orthorhombic Ga9Sb5Te6 in Pmm2, no. 25, temperature: 300
functional: ML-r²SCAN+rVV10
κ_L (avg., isotopically pure, 300 K, r2SCAN-BTE): 4.7 W/m-K

rhombohedral MnInSi2GeO5 in R3m, no. 160, temperature: 300
functional: ML-r2SCAN meta-GGA
κ_L (avg., isotopically pure, 300 K, r2SCAN-BTE): 2.99 W/m-K

orthorhombic Mg2GaPN4 in Pmn21, no. 31
functional: ML-r2SCAN meta-GGA
κ_L (avg., isotopically pure, 300 K, r2SCAN-BTE): 48 W/m-K

WBSe2O2 in Pm, temperature: 300
functional: ML-r²SCAN+rVV10
κ_L (avg., isotopically pure, 300 K, r2SCAN-BTE): 21.2 W/m-K

triclinic NaCrOBr4 in P-1, no. 2, at a temperature of 300 K
functional: ML-r²SCAN+U
phonon thermal conductivity of the isotopically pure crystal: 0.98 W/m-K

rhombohedral Cs2ZrTe3O12 in R-3m, no. 166
functional: ML-r2SCAN meta-GGA
κ_L (avg., isotopically pure, 300 K, r2SCAN-BTE): 4.5 W/m-K

triclinic CsK2Sr28BTe7P16 in P-1, no. 2, at a temperature of 300 K
functional: ML-r²SCAN+rVV10
phonon thermal conductivity of the isotopically pure crystal: 0.94 W/m-K

monoclinic Rb3Al3Te2S4 in P2, no. 3, at a temperature of 300 K
functional: ML-r²SCAN+rVV10
phonon thermal conductivity of the isotopically pure crystal: 0.63 W/m-K

monoclinic Ni4TiZr2TeO13 in P21, no. 4, temperature: 300
functional: ML-r2SCAN meta-GGA
κ_L (avg., isotopically pure, 300 K, r2SCAN-BTE): 4.4 W/m-K

monoclinic FeI in C2/m, no. 12, temperature: 300
functional: ML-r²SCAN+rVV10
κ_L (avg., isotopically pure, 300 K, r2SCAN-BTE): 1.68 W/m-K

rhombohedral RbSmS2 in R-3m, no. 166, at a temperature of 300 K
functional: ML-r2SCAN meta-GGA
phonon thermal conductivity of the isotopically pure crystal: 3.8 W/m-K

orthorhombic Ag2SiSb2S in Cmc21, no. 36, at a temperature of 300 K
functional: ML-r2SCAN meta-GGA
phonon thermal conductivity of the isotopically pure crystal: 0.66 W/m-K

tetragonal GaAl2P3 in I-4m2, no. 119, temperature: 300
functional: ML-r²SCAN+rVV10
κ_L (avg., isotopically pure, 300 K, r2SCAN-BTE): 48 W/m-K

tetragonal MgZn3S4 in P-4m2, no. 115
functional: ML-r²SCAN+rVV10
κ_L (avg., isotopically pure, 300 K, r2SCAN-BTE): 19.6 W/m-K

triclinic PdSe6Br2 in P-1, no. 2, at a temperature of 300 K
functional: ML-r²SCAN+rVV10
phonon thermal conductivity of the isotopically pure crystal: 1.06 W/m-K

Ho2TeS2 in Immm
functional: ML-r2SCAN meta-GGA
κ_L (avg., isotopically pure, 300 K, r2SCAN-BTE): 4.4 W/m-K